Machine-learning estimates, not calculations

With surrogate r2SCAN, we obtain for Mn(Mg) diffusing via V(Mg) with charge -1 in MgO (rock-salt) an activation energy for migration of 2.33 eV.

With ML-predicted HSE06, we obtain for the Co_C-H_i pair in diamond (C) (remark: shallow levels aren't counted) a transition level below conduction band (+1/0) of 3.97 eV.

With estimated HSE06, we obtain for interstitial Cd diffusion in Al2O3 (R-3c) (corundum, charge +2) a migration barrier of 2.14 eV.

Calculations on substitutional nitrogen on the oxygen sublattice beside indium substituting for germanium in rutile GeO2 with ML-HSE06 yield a binding energy of the complex formed via In_Ge(-1) + N_O(+3) → In_Ge–N_O(+2) of 1.7 eV.